Rough figures, taken from calculations and perturbed at random.

The E_seg (bulk → site) obtained with approximate HSE06 (VASP, unrelaxed, k points: 2, spin orbit: False) for antimony incorporated in the film on the silicon site surrounded by 1 titanium and 3 silicon atoms (site 1) in sample 4 of silicon contacted with amorphous Ti₀.₅₀Si₀.₅₀ is about -0.99 eV.
The E_seg (bulk → site) that approximate r2SCAN (VASP, relaxed) assigns to an amorphous Zr₀.₅₀Si₀.₅₀ contact on Si (sample 2) with Sb at void site 2 of the film, next to 4 Zr and 5 Si atoms is about -1.0 eV.
Density functional theory with approximate r2SCAN (Ansatz, on VASP's structure) puts the E_seg (bulk → site) for Ga for Ge in plane 2 (site 3, with 2 Ge and 2 Si as neighbours) at a contact of amorphous Ti0.33(Si,Ge)0.67 on Si0.5Ge0.5, sample 2 at -0.20 eV.
Our approximate HSE06 with spin–orbit coupling estimate of the E_seg (bulk → site) for substitutional Sn on Si site 3 (2 Ti and 3 Si neighbors) in layer 2 of the a-Ti₀.₅₀Si₀.₅₀/Si interface (sample 23) is about -0.4 eV.
Note on Sn for Si in plane 3 (site 1, with 4 Si as neighbours) at a contact of amorphous Mo0.33Si0.67 on Si, sample 3: E_seg (bulk → site) with approximate r2SCAN (VASP, relaxed, k points: 4, spin orbit: False) is about 0.3 eV.
The entry for P for Si in plane 3 (site 1, with 1 Ge and 3 Si as neighbours) at a contact of amorphous Ti0.33(Si,Ge)0.67 on Si0.5Ge0.5, sample 3 records the approximate r2SCAN (VASP, relaxed) E_seg (bulk → site) as -0.7 eV.
Turning to tin incorporated in the film on the silicon site surrounded by 4 titanium and 4 silicon atoms (site 7) in sample 21 of silicon contacted with amorphous Ti₀.₅₀Si₀.₅₀, the approximate r2SCAN (VASP, relaxed, spin orbit: False) E_seg (bulk → site) amounts to about -0.09 eV.
Approximate r2SCAN (VASP, relaxed) E_seg (bulk → site) for B substituting for Ge in plane 4 (site 6, 2 Ge and 2 Si neighbors) at the a-Ti₀.₅₀(Si,Ge)0.50/Si₀.₅Ge₀.₅ interface, wide sample 6: about 0.11 eV.
In the approximate HSE06 (VASP, unrelaxed, spin orbit: False) description of In for Ge in plane 3 (site 3, with 2 Ge and 2 Si as neighbours) at a contact of amorphous Ti0.50(Si,Ge)0.50 on Si0.5Ge0.5, sample 10, the E_seg (bulk → site) is -0.7 eV.
The short answer is that the approximate r2SCAN (VASP, relaxed, k points: 4) E_seg (bulk → site) for the Si₀.₅Ge₀.₅/amorphous Ti₀.₆₂(Si,Ge)0.38 interface (sample 1) with As in place of Si at site 2 of layer 4 (neighboring atoms: 2 Ge and 2 Si) is -0.73 eV.
We report the approximate HSE06 with spin–orbit coupling E_seg (bulk → site) for Sb substituting for Ge in plane 4 (site 5, 3 Ge and 1 Si neighbors) at the a-Ti₀.₅₀(Si,Ge)0.50/Si₀.₅Ge₀.₅ interface, wide sample 6 as about -0.73 eV.
With the approximate HSE06 with spin–orbit coupling functional, the E_seg (bulk → site) for the tin dopant replacing silicon at site 4 of atomic plane 3 (coordinated by 4 Si) at the interface between silicon and amorphous Ti₀.₅₀Si₀.₅₀, sample 15 works out to about 0.0 eV.
For a system consisting of carbon incorporated in the film on the silicon site surrounded by 7 titanium and 2 silicon atoms (site 7) in sample 1 of silicon contacted with amorphous Ti₀.₆₂Si₀.₃₈, the approximate r2SCAN (Ansatz, unrelaxed) E_seg (bulk → site) is -0.23 eV.
Approximate HSE06 with spin–orbit coupling | Ga for Si in plane 3 (site 1, with 4 Si as neighbours) at a contact of amorphous Ti0.50Si0.50 on Si, sample 17 | E_seg (bulk → site) | -0.47 eV
Density functional theory with approximate HSE06 with spin–orbit coupling puts the E_seg (bulk → site) for the tin impurity replacing the silicon atom at site 2 (surrounded by 4 Si) in atomic layer 4 of sample 3 of an amorphous Ti₀.₃₃(Si,Ge)0.67 contact to Si₀.₅Ge₀.₅ at about 0.31 eV.
With the approximate r2SCAN (VASP, relaxed) functional, the E_seg (bulk → site) for Se in a void of the film (site 1, with 2 Ti and 4 Si as neighbours) at a contact of amorphous Ti0.50Si0.50 on Si, sample 11 works out to about -1.97 eV.
In the case of Al substituting for Ge in the amorphous layer at the Ti₀.₅₀(Si,Ge)0.50/Si₀.₅Ge₀.₅ interface (site 3, coordinated by 4 Ti, 2 Ge and 1 Si, sample 4), the E_seg (bulk → site) from approximate HSE06 with spin–orbit coupling is about -0.8 eV.
The value we adopt for the approximate r2SCAN (VASP, relaxed) E_seg (bulk → site) of the selenium dopant replacing silicon at site 1 of atomic plane 1 (coordinated by 4 Si) at the interface between silicon and amorphous Ti₀.₅₀Si₀.₅₀, sample 20 is -0.8 eV.
